Estimated by a model fitted to DFT

1. P-43n Ag3PO4(110) on Pnnm OsSb2(010): ML-predicted r2SCAN+rVV10 work per unit area to separate the interface into two free surfaces 1.26 J m⁻²